Estimates for ideal, clean interfaces

| Crystal | Theory | Remark | Work of separation [J/m2] |
|---|---|---|---|
| monoclinic NbAs<sub>2</sub>(10-1) grown on triclinic Ca<sub>2</sub>V<sub>2</sub>O<sub>7</sub>(001) | ML-r2SCAN+rVV10 | this method failed a lab check: work of separation | 0.45 |
| fcc Ni(111) grown on C15 YNi<sub>2</sub>(111) | ML-r2SCAN+rVV10 | - | 3.68 |
| L12 NbRh<sub>3</sub>(100) grown on CrB-type TaB(111) | ML-r2SCAN+rVV10 | - | 5.39 |
| P63/mmc PtSn(10-10) on I4/mcm W2B(211) | ML-r2SCAN+rVV10 | - | 2.66 |
| trigonal CaMg<sub>2</sub>Sb<sub>2</sub>(10-11) grown on tetragonal MgF<sub>2</sub>(101) | ML-r2SCAN+rVV10 | - | 0.65 |
| Pm-3m SrHg(100) on Fd-3m Ge(100) | ML-r2SCAN+rVV10 | this method failed a lab check: work of separation | 2.71 |
| orthorhombic KCuO<sub>2</sub>(010) grown on hexagonal BeO(10-10) | ML-r2SCAN+rVV10 | - | 0.41 |
| fcc Au(100) grown on monoclinic Ni<sub>3</sub>Sn<sub>4</sub>(100) | ML-r2SCAN+rVV10 | - | 2.48 |
| tetragonal Y<sub>2</sub>BiO<sub>2</sub>(001) grown on fcc Th(110) | ML-r2SCAN+rVV10 | - | 2.29 |
| cubic MgPd(111) grown on hexagonal NbB<sub>2</sub>(0001) | ML-r2SCAN+rVV10 | - | 3.48 |
| hexagonal Hf<sub>5</sub>Ge<sub>3</sub>(0001) grown on cubic SrF<sub>2</sub>(111) | ML-r2SCAN+rVV10 | this method failed a lab check: work of separation | 1 |
| hcp Os(0001) grown on cubic NbO(100) | ML-r2SCAN+rVV10 | - | 5.06 |
| P-3m1 PtSe2(0001) on Cmcm Nb2B3(010) | ML-r2SCAN+rVV10 | - | 2.11 |
| monoclinic CuAl(001) grown on tetragonal CaHI(001) | ML-r2SCAN+rVV10 | this method failed a lab check: work of separation | 0.41 |
| monoclinic TaSe<sub>3</sub>(001) grown on CaFe2O4-type SrY<sub>2</sub>O<sub>4</sub>(001) | ML-r2SCAN+rVV10 | this method failed a lab check: work of separation | 1.09 |
| tetragonal TiH<sub>2</sub>(101) grown on hexagonal GaN(0001)A | ML-r2SCAN+rVV10 | this method failed a lab check: work of separation | 3.05 |
| cubic ZrN(100) grown on orthorhombic BiInO<sub>3</sub>(100) | ML-r2SCAN+rVV10 | this method failed a lab check: work of separation | 2.45 |
| Fd-3m LiZn(111) on Pmn21 Cu2CdGeS4(010) | ML-r2SCAN+rVV10 | this method failed a lab check: work of separation | 0.92 |
| tetragonal MoSi<sub>2</sub>(110) grown on cubic Ge(110) | ML-r2SCAN+rVV10 | this method failed a lab check: work of separation | 2.06 |
| tetragonal Nb<sub>3</sub>Si<sub>2</sub>(100) grown on orthorhombic Cu<sub>3</sub>Sn(001) | ML-r2SCAN+rVV10 | - | 2.99 |
| P42/mnm RuO2(100) on F-43m ZnTe(100) | ML-r2SCAN+rVV10 | this method failed a lab check: work of separation | 0.77 |
| MoSi<sub>2</sub>(110)–Mg(0001) interface | ML-r2SCAN+rVV10 | this method has passed no lab check, and failed one on pairs that react | 1.96 |
| hexagonal TaB<sub>2</sub>(10-12) grown on monoclinic TiO(20-1) | ML-r2SCAN+rVV10 | - | 3.2 |
| Zr(0001) on TaN(001) (rock salt structure) | ML-r2SCAN+rVV10 | this method has passed no lab check, and failed one on pairs that react | 3.26 |